Estimates for ideal, clean interfaces

[estimated r2SCAN+rVV10] Cu(001) bonded to Ti-terminated Ti₃AlC₂(0001) (remark: this method has passed no lab check, and failed one on pairs that react): work of separation = 4.26 J/m²
[estimated r2SCAN+rVV10] NbGe₂(101̄0) [P6₂22] on CuGaSe₂(101) [I4̄2d] (remark: this method failed a lab check: work of separation): work of separation = 1.31 J/m²
[estimated r2SCAN+rVV10] FeAl₆(100) [Cmcm] on ScPdSb(110) [F4̄3m] (remark: this method failed a lab check: work of separation): work of separation = 2.22 J/m²
[estimated r2SCAN+rVV10] CuAl₂(101) [I4/mcm] on Nb₆C₅(021) [C2/m]: work of separation = 3.15 J/m²
[estimated r2SCAN+rVV10] P6/mmm MgB2(10-11) on Pm-3m TiRe(100): work of separation = 4.32 J/m²
[estimated r2SCAN+rVV10] Ta(100) [Im3̄m] on YNiSb(110) [F4̄3m] (remark: this method failed a lab check: work of separation): work of separation = 2.78 J/m²
[estimated r2SCAN+rVV10] I4/mmm NbPd3(101) on I-42d CuGaTe2(110) (remark: this method failed a lab check: work of separation): work of separation = 2.47 J/m²
[estimated r2SCAN+rVV10] SrRuO₃(010) [Pnma] on Ge(100) [Fd3̄m] (remark: this method failed a lab check: work of separation): work of separation = 2.16 J/m²
[estimated r2SCAN+rVV10] Fm-3m PrH2(111) on Pm-3n W(111): work of separation = 3.23 J/m²
[estimated r2SCAN+rVV10] PbBrF(001) [P4/nmm] on CdTe(100) [F4̄3m]: work of separation = 0.2 J/m²
[estimated r2SCAN+rVV10] LiPb(011̄2) [R3̄m] on B₆O(011̄2) [R3̄m] (remark: this method failed a lab check: work of separation): work of separation = 2.04 J/m²
[estimated r2SCAN+rVV10] Fm-3m YP(100) on Pm-3m TmIn3(100): work of separation = 1.27 J/m²